Estimated by a model fitted to DFT

ML-estimated r2SCAN+rVV10 gives a film of TbVO<sub>4</sub>(100) on Hf<sub>2</sub>N<sub>2</sub>S(0001) a work of interfacial separation of 1.2 J m-2. ML-estimated r2SCAN+rVV10 predicts that a film of Ag(111) on In<sub>2</sub>Si<sub>2</sub>O<sub>7</sub>(110) (remark: this method failed a lab check: work of separation) has a work of interfacial separation of 0.98 J m-2. ML-estimated r2SCAN+rVV10 predicts that a film of TaIr<sub>3</sub>(110) on LaZn(110) has a work of interfacial separation of 4.49 J m-2. ML-estimated r2SCAN+rVV10 predicts that C2/m Nb6C5(11-1) on Fm-3m Th(111) has a work of interfacial separation of 3.45 J m-2.